Predictions of a model fitted to DFT for real and hypothetical materials (not simulated directly).

| Compound | Symmetry | System | Theory | Remark | Result |
|---|---|---|---|---|---|
| Cr3Ga/c-BN(110) contact | - | - | ML-r2SCAN with HSE06 band edges | this method failed a lab check | barrier height Φ_Bn 3.12 eV |
| Bi3O6Y | Pa-3 | neutral vacancy on the Bi sublattice, in the bismuth-rich limit | ML-DFT-r2SCAN | - | E_f 5.35 eV |
| interface of β-AlxIn1−xGaO3 (x = 0.5) with β-Al0.25In0.25Ga1.5O3, strained to β-Ga2O3 (−201) | - | - | an ML model of a dielectric-dependent hybrid + spin-orbit coupling | this method failed a lab check | band offset VBM(β-Al0.5In0.5GaO3) − VBM(β-Al0.25In0.25Ga1.5O3) 0.28 eV |
| F11OZn4 | P2 | - | ML-r2SCAN+U | - | hole effective mass m_h* 7.9 mₑ |
| film of TiSi2(010) (Cmcm) on Si3Ge(112) [diamond structure (110)] | - | - | ML-r2SCAN+rVV10 with HSE06 band edges | this method failed a lab check | barrier height Φ_Bn 0.50 eV |
| In0.4375Ga0.5625P/Si0.125Ge0.84375Sn0.03125 on Si0.75Ge0.25(001) | - | - | ML-HSE06 + spin-orbit coupling | this method failed a lab check | band offset CBM(Si0.125Ge0.84375Sn0.03125) − CBM(In0.4375Ga0.5625P) -0.12 eV |
| Rh(110)/monolayer BiOCl junction | - | - | ML-r2SCAN+rVV10 with HSE06 band edges | this method failed a lab check | barrier height Φ_Bn -0.22 eV |
| Y5Sn3/SiGe(001) contact | - | - | ML-r2SCAN with HSE06 band edges | this method failed a lab check | barrier height Φ_Bn 0.34 eV |
| a-Al2O3 with a Sr3Mg metal gate | - | - | ML-DFT-r2SCAN | a learned potential made the glass | unrelaxed work of adhesion 2.50 J m⁻² |
| Cu2Mo4O13 | P-1 | (001) surface | ML-DFT-r2SCAN | - | E_surf 0.24 J m⁻² |
| IrSi/CdSe(10-10) contact | - | - | ML-r2SCAN with HSE06 band edges | this method failed a lab check | barrier height Φ_Bn 0.05 eV |
| Ca3N6TaY2 | C2/m | - | ML-DFT-r2SCAN | - | plasma energy 2.31 eV |
| Cd4MgSe5 | C2/m | (100) surface | ML-r2SCAN+rVV10 | - | E_surf 0.49 J m⁻² |
| OZn3 | Pm-3m | (221) surface | ML-DFT-r2SCAN | - | WF 4.20 eV |
| amorphous Hf58Ba23Mg19 oxide | - | - | ML-r2SCAN+rVV10 | a learned potential made the glass | modulus of elasticity in tension 98 GPa |
| interface of β-AlInxGa1−xO3 (x = 0.5) with β-(AlxGa1−x)2O3 (x = 0.75), strained to β-Al0.25Ga1.75O3 (−201) | - | - | an ML model of a dielectric-dependent hybrid + spin-orbit coupling | this method failed a lab check | band offset CBM(β-Al1.5Ga0.5O3) − CBM(β-AlIn0.5Ga0.5O3) 0.99 eV |
| Ag2GeSeTe2 | Imm2 | - | ML-DFT-HSE06 | - | estimated band gap 0.07 eV |
| CrCuGe2Mn4 | R-3m | (0001) surface | ML-DFT-r2SCAN | - | WF 4.00 eV |
| glassy Ti25.1Nb7.1O67.8 | - | - | ML-DFT-r2SCAN | a learned potential made the glass | low-frequency dielectric constant 30.9 |
| glassy Nb17.7W8.3Si1.7O72.4 | - | - | ML-r2SCAN with HSE06's shift | a learned potential made the glass; this method failed a lab check | estimated Tauc gap 4.05 eV |
| Mn9Ni3Se4Te8 | R3m | - | ML-DFT-r2SCAN | - | shear modulus μ 18.2 GPa |
| CuZn(110)–N-terminated Ta2N(0001) (ε-Fe2N structure) interface | - | - | ML-r2SCAN+rVV10 | this method failed a lab check | separation work 1.69 J m⁻² |
| Ir(001)–Sb2O3(100) (valentinite structure) interface | - | - | ML-r2SCAN+rVV10 with HSE06 band edges | - | barrier height Φ_Bn 1.70 eV |
| glassy Ge25.1La14.1O39.5N21.3 | - | - | ML-DFT-r2SCAN | a learned potential made the glass | form. energy -2.06 eV/atom |